| Crystal | Space group | Functional | Maximum theoretical PV efficiency for a 0.5-micrometer-thick absorber (direct absorption only) [%] |
|---|---|---|---|
| monoclinic S₁₆H₁₆Au₂Cl₄CuSe₁₀ | C2/m | ML-r2SCAN+rVV10 shifted to the HSE06 gap | 20.9 |
| monoclinic Mg₃Si₂Ge₃P₆O₂₅ | C2 | ML-r2SCAN shifted to the HSE06 gap | 0.0 |
| Ni(O2)Cl3 | P2/m | ML-r2SCAN+rVV10 shifted to the HSE06 gap | 23.2 |
| orthorhombic BiO(PO₄) | Pnma | ML-r2SCAN+U shifted to the HSE06 gap | 8.9 |
| monoclinic Sr₅Sb₅S₁₃ | C2 | ML-r2SCAN shifted to the HSE06 gap | 21.8 |
| TlBS2 | C2/c | ML-r2SCAN+rVV10 shifted to the HSE06 gap | 4.7 |
| orthorhombic Cu₂Ge₂O₇ | Fdd2 | ML-r2SCAN+U shifted to the HSE06 gap | 12.8 |
| hexagonal LaCuO₂ | P6₃/mmc | ML-r2SCAN shifted to the HSE06 gap | 0.1 |
| Sr2(CN2)Cl2 | C2/m | ML-r2SCAN shifted to the HSE06 gap | 0.0 |
| monoclinic Li₂GdO₃ | C2/m | ML-r2SCAN+U shifted to the HSE06 gap | 4.3 |
| Li2FeMo2Cl8 | P321 | ML-r2SCAN+U+rVV10 shifted to the HSE06 gap | 0.6 |
| monoclinic Cs₂LaBiS₄ | P2/m | ML-r2SCAN shifted to the HSE06 gap+SOC | 12.4 |
| PbTeBr6 | P21/c | ML-r2SCAN shifted to the HSE06 gap | 4.9 |
| Ta2NbSnO8 | P21/c | ML-r2SCAN+U shifted to the HSE06 gap | 25.4 |
| Zr4H6CaN8 | P2/c | ML-r2SCAN+rVV10 shifted to the HSE06 gap | 3.0 |
| monoclinic Cs₄Te₂AuI₅ | C2 | ML-r2SCAN+rVV10 shifted to the HSE06 gap | 14.3 |